Pt₇NiSi₄ (P4̄2m)
functional: ML-PBEsol
resistivity at 300 K: 15.5 μΩ cm

VHfN (P4/nmm)
functional: ML-r2SCAN
resistivity at 300 K: 18.1 μΩ cm